Estimated by a model fitted to DFT

ML-HSE06 predicts that the Zr–Si complex (Zr_{Hf}–Si_{O}) in polar orthorhombic hafnia [No. 29] (remark: shallow levels aren't counted) has a (+4/+2) CTL above the VBM of 2.79 eV. ML-estimated HSE06 gives a vanadium interstitial defect adjacent to a La-on-Al substitution in alpha-aluminum oxide (remark: shallow levels aren't counted) a (+2/+1) CTL above the VBM of 4.18 eV.